Estimated by a model fitted to DFT

When hexagonal ScB2(10-11) covered by hexagonal MoP(10-10) is calculated with ML-r²SCAN+rVV10, the interfacial work of separation is 2.8 J m-2.
When I4/m Nb5Te4(100) on Pnma Sr3SiO(100) is calculated with ML-r²SCAN+rVV10 (remark: this method failed a lab check: work of separation), the interfacial work of separation is 0.7 J m-2.
When cubic IrAs3(110) covered by cubic Sc3InN(110) is calculated with ML-r²SCAN+rVV10 (remark: this method failed a lab check: work of separation), the interfacial work of separation is 3 J m-2.
When hexagonal Nb3Se4(10-10) covered by hexagonal PdTe(10-10) is calculated with ML-r²SCAN+rVV10, the interfacial work of separation is 1 J m-2.
When Fm-3m CaSe(100) on Fm-3m SrF2(111) is calculated with ML-r²SCAN+rVV10, the interfacial work of separation is 0.4 J m-2.
When Immm Ti3B4(001) on Cmcm NiB(111) is calculated with ML-r²SCAN+rVV10, the interfacial work of separation is 4.7 J m-2.
When hexagonal TaS2(0001) covered by hexagonal AuSn(10-10) is calculated with ML-r²SCAN+rVV10, the interfacial work of separation is 0.9 J m-2.
When hexagonal SrIn2P2(0001) covered by monoclinic As2Te3(001) is calculated with ML-r²SCAN+rVV10, the interfacial work of separation is 1 J m-2.
When hexagonal WN(0001) covered by hexagonal Cd(10-10) is calculated with ML-r²SCAN+rVV10, the interfacial work of separation is 3.1 J m-2.
When hexagonal ThNi2(10-11) covered by cubic ThN(100) is calculated with ML-r²SCAN+rVV10, the interfacial work of separation is 2.3 J m-2.
We ran ML-r²SCAN+rVV10 on orthorhombic PbCl2(001) covered by rhombohedral Ni3C(01-12) (remark: this method failed a lab check: work of separation) and found that its interfacial work of separation is 1.3 J m-2.
We ran ML-r²SCAN+rVV10 on monoclinic NbSb2(10-1) covered by cubic ZrW2(100) and found that its interfacial work of separation is 2.9 J m-2.
When cubic Mg3NF3(100) covered by cubic CdS(100) is calculated with ML-r²SCAN+rVV10, the interfacial work of separation is 0.9 J m-2.
We ran ML-r²SCAN+rVV10 on monoclinic Ni3Sn4(001) covered by hexagonal ThNi2(10-11) and found that its interfacial work of separation is 2.5 J m-2.
We ran ML-r²SCAN+rVV10 on tetragonal Hf2Si(101) covered by rhombohedral MoB2(10-11) and found that its interfacial work of separation is 4.1 J m-2.
When cubic BP(100) covered by tetragonal SrS2(001) is calculated with ML-r²SCAN+rVV10, the interfacial work of separation is 2.9 J m-2.
We ran ML-r²SCAN+rVV10 on P63/mmc PtSn(10-10) on Fm-3m LaS(100) and found that its interfacial work of separation is 1.6 J m-2.
When hexagonal InGaO3(10-10) covered by cubic Co2FeAl(111) is calculated with ML-r²SCAN+rVV10 (remark: this method failed a lab check: work of separation), the interfacial work of separation is 1.8 J m-2.
We ran ML-r²SCAN+rVV10 on Im-3m Li(110) on I41/a CaWO4(112) (remark: this method failed a lab check: work of separation) and found that its interfacial work of separation is 1.2 J m-2.
When Pm-3m YMg(110) on Fm-3m Pd(110) is calculated with ML-r²SCAN+rVV10, the interfacial work of separation is 4.5 J m-2.
We ran ML-r²SCAN+rVV10 on P-3m1 CaMg2As2(10-11) on Fm-3m CrN(100) and found that its interfacial work of separation is 0.9 J m-2.
When cubic Ir(100) covered by orthorhombic Mo2C(101) is calculated with ML-r²SCAN+rVV10, the interfacial work of separation is 5.2 J m-2.
We ran ML-r²SCAN+rVV10 on cubic YAg(100) covered by cubic YP(100) and found that its interfacial work of separation is 1.8 J m-2.
We ran ML-r²SCAN+rVV10 on GaSe(0001) (P-6m2) covered by hexagonal TaB2(10-12) (remark: this method failed a lab check: work of separation) and found that its interfacial work of separation is 0.8 J m-2.
We ran ML-r²SCAN+rVV10 on rhombohedral CuCrO2(11-20) covered by cubic Ra(110) (remark: this method failed a lab check: work of separation) and found that its interfacial work of separation is 1.8 J m-2.
We ran ML-r²SCAN+rVV10 on tetragonal Rb2CaH4(001) covered by cubic Ag(110) (remark: this method failed a lab check: work of separation) and found that its interfacial work of separation is 0.7 J m-2.
When cubic NdHg(111) covered by cubic VN(100) is calculated with ML-r²SCAN+rVV10, the interfacial work of separation is 1.8 J m-2.
We ran ML-r²SCAN+rVV10 on Pnma Pt2Ge3(100) on I4/mmm TiAl3(112) and found that its interfacial work of separation is 2.9 J m-2.
We ran ML-r²SCAN+rVV10 on tetragonal Nb3B2(110) covered by trigonal PtSe2(0001) and found that its interfacial work of separation is 2.5 J m-2.
When Fm-3m Au(110) on Pm-3m YPd3(111) is calculated with ML-r²SCAN+rVV10, the interfacial work of separation is 2.8 J m-2.
We ran ML-r²SCAN+rVV10 on orthorhombic Cu2HgSiSe4(110) covered by tetragonal Nb3Si2(100) (remark: this method failed a lab check: work of separation) and found that its interfacial work of separation is 2.3 J m-2.
When I41/amd In2S3(001) on Fd-3m La2Sn2O7(100) is calculated with ML-r²SCAN+rVV10, the interfacial work of separation is 0.9 J m-2.